To the reader: each result here is what a machine-learned model estimates the named functional would give, not a calculation or measurement. Some random noise has been added.

Method: ML-estimated r2SCAN; property: relaxed interfacial work of separation; structure: W(110) on CaF2(111) (fluorite structure) with S at 0.82 monolayer coverage where the two meet (remark: not checked against measurements); value: about 0.02 J/m2.
Property: separation energy per unit area (after relaxation, impurity kept on the side that minimizes the energy); system: Sn(100) bonded to TiSi2(001) (C49 structure) with 5.3e14 atoms/cm² of Cl in between (remark: not checked against measurements); ML-estimated r2SCAN value: 0.32 J/m².
System: an overlayer of Cu3Au(111) on ZrO2(101) (tetragonal zirconia structure) with 1.4e15 H atoms per square centimetre at the buried interface (remark: this method failed a lab check: a work of adhesion's change between two substrates); functional: ML-estimated r2SCAN+rVV10; work of separation: 0.8 J/m2.
We consider Pb(111) on RuB2(110) (ruthenium diboride structure) with 1.4e15 B atoms per square centimetre where the two meet (remark: not checked against measurements), for which the ML-estimated r2SCAN relaxed separation work is 0.72 J/m2.
Note on an overlayer of Fe(110) on BaO-ended cubic perovskite-type BaTiO3(001) with Cl at 8.4 atoms per nm² at the buried interface (remark: not checked against measurements): relaxed separation work with ML-estimated r2SCAN is 0.0 J/m².
If ML-estimated r2SCAN is used for an overlayer of Sb(0001) on β-gallia-type Al2O3(100) with 9.2 S atoms per square nanometre at the buried interface (remark: not checked against measurements), the resulting relaxed separation work (lower of the values for leaving the impurity on the film or on the substrate) is 0.1 J/m2.
Within ML-estimated r2SCAN, the interfacial work of separation (both surfaces relaxed, impurity retained by the one that binds it more strongly) for the In(101)/Nb-ended 211 MAX-type Nb2AlC(0001) interface after the addition of 2.7 atoms of O per square nanometre (remark: not checked against measurements) comes to 2.0 J/m².
The work of separation after relaxation for Sn(100) in contact with lithiophosphate-type Li3PO4(110) across an interface containing Cr at 9.5 atoms per nm² (remark: not checked against measurements), according to ML-estimated r2SCAN, is 0.4 J/m².
In ML-estimated r2SCAN+rVV10, the impurity-modified work of separation associated with Ta-ended TaN(0001) (tungsten carbide structure) coated with Cr(110), with an amount of O equivalent to 0.62 ML at the boundary (remark: this method has passed no lab check, and failed one on pairs that react) is about 1.76 J/m2.
According to ML-estimated r2SCAN, the relaxed work of adhesion for the Pb(001)/ζ-Fe2N-type Mo2C(111) junction incorporating 0.83 ML of Cl (remark: not checked against measurements) equals about 0.0 J/m².
The relaxed separation work (lower of the values for leaving the impurity on the film or on the substrate) obtained with ML-estimated r2SCAN for In(101) bonded to RuB2(210) (ruthenium diboride structure) with 7.7 C atoms per square nanometre in between (remark: not checked against measurements) is about 0.9 J/m².
The value we adopt for the ML-estimated r2SCAN+rVV10 interfacial work of separation (both surfaces relaxed, impurity retained by the one that binds it more strongly) of Sb(0001) on Hf-ended aluminium diboride-type HfB2(0001) with Al at a coverage of 1.43 ML where the two meet (remark: this method has passed no lab check, and failed one on pairs that react) is 1.3 J/m².
Using ML-estimated r2SCAN, we find that the interfacial work of separation (both surfaces relaxed, impurity retained by the one that binds it more strongly) for the Ir(111)/Sr-ended orthorhombic perovskite-type SrHfO3(010) interface with an amount of Si equivalent to 0.40 ML (remark: not checked against measurements) is 2.0 J/m².
Using ML-estimated r2SCAN+rVV10, we find that the relaxed separation energy per unit area for a layer of AgMg(110) on a substrate of MoB2(10-14) (rhombohedral MoB2 structure) with H at an areal density of 4.3 nm^-2 sandwiched between them (remark: this method has passed no lab check, and failed one on pairs that react) is about 2.1 J/m².
